Estimated by a model fitted to DFT

ML-estimated HSE06 gives Cu on Ga's site next to interstitial C in wurtzite GaN (P63mc) a binding energy of the +2 complex of 1.73 eV.
ML-predicted HSE06 predicts that a complex of Nb on the Al site and a Sn_Al substitution in theta-Al2O3 has a binding energy (positive if they attract) (Nb_Al(0) + Sn_Al(-1) → Nb_Al–Sn_Al(-1)) of 0.59 eV.
ML-HSE06 gives rhenium in place of one hafnium atom beside an As_O substitution in polar orthorhombic HfO2 an association energy for As_O(+1) + Re_Hf(+3) → As_O–Re_Hf(+4) of 0.47 eV.
estimated HSE06 gives an extra F atom between lattice sites with the Sc_In substitutional defect as its nearest neighbour in bixbyite In2O3 (Ia-3) a binding energy (positive if they attract) (between neutral defects) of 0.42 eV.
ML-HSE06 gives a Se atom occupying an O site next to the Ga vacancy in β-Ga2O3 a neutral-state association energy of 4.18 eV.
ML-estimated HSE06 gives a Sr_Ga substitution beside C on the As site in zinc-blende GaAs a reaction energy gain for C_As(-1) + Sr_Ga(+1) → C_As–Sr_Ga(0) of 0.76 eV.
surrogate HSE06 predicts that N on Al's site next to Zr on Al's site in wurtzite AlN has an energy lowering upon pairing, N_Al(+2) + Zr_Al(+1) → N_Al–Zr_Al(+3) of -0.59 eV.
ML-HSE06 gives Fe at a W site paired with Mo substituting for W in bulk 2H-WS2 a binding energy (positive if they attract) (between neutral defects) of -0.12 eV.